These calculated values have been blurred a little, so none is exact

zinc-blende GaAs, complex of substitutional Ga on the As sublattice and S substituting for As by approximate HSE06 -> 0/-1 thermodynamic level below the CBM 0.77 eV
corundum (Al2O3), Cl_O-Y_Al pair by approximate HSE06 -> complex binding energy, Cl_O(+1) + Y_Al(0) → Cl_O–Y_Al(+1) 0.38 eV